1. hexagonal CaTa$_{4}$O$_{11}$(10$\bar{1}$2) grown on cubic CoSi(100): ML-r²SCAN+rVV10 (remark: this method failed a lab check) interfacial work of separation 1.44 J/m^2
2. Cmcm BaPd(010) on Imma Ca3GeO(121): ML-r²SCAN+rVV10 (remark: this method failed a lab check) interfacial work of separation 0.80 J/m^2
3. fcc Pd(110) grown on orthorhombic antiperovskite Ca$_{3}$AsN(100): ML-r²SCAN+rVV10 (remark: this method failed a lab check) interfacial work of separation 2.52 J/m^2
4. C2/c MgGeO3(010) on I-42d SiO2(100): ML-r²SCAN+rVV10 (remark: this method failed a lab check) interfacial work of separation 2.20 J/m^2
5. P-3m1 HfSe2(0001) on F-43m CdTe(110): ML-r²SCAN+rVV10 (remark: this method failed a lab check) interfacial work of separation 0.19 J/m^2
6. Cmcm YSi(010) on P-4m2 InGaP2(100) [zincblende (110)]: ML-r²SCAN+rVV10 (remark: this method failed a lab check) interfacial work of separation 1.59 J/m^2
7. hexagonal Mo$_{2}$GaC(0001) grown on rosiaite-type PbSb$_{2}$O$_{6}$(10$\bar{1}$2): ML-r²SCAN+rVV10 (remark: this method failed a lab check) interfacial work of separation 2.98 J/m^2
8. tetragonal MoO$_{2}$(101) grown on hexagonal ZnO(11$\bar{2}$0): ML-r²SCAN+rVV10 (remark: this method failed a lab check) interfacial work of separation 2.09 J/m^2